Approximate values from a learned model for materials that may not exist (not first-principles results)

We ran ML-r2SCAN with HSE06 band edges on a zirconium-on-yttrium substitution (ZrY) in cubic KY3F10 (under the most favorable growth conditions for the defect) (remark: further charges may be stable) and found that its defect formation energy at mid-gap is -1.98 eV.
We ran ML-r2SCAN+rVV10 on amorphous HfO2-ZrO2-TiO2 (molar ratio 69:17:14) (remark: a learned potential made the glass) and found that its mass density is 8.13 g/cm3.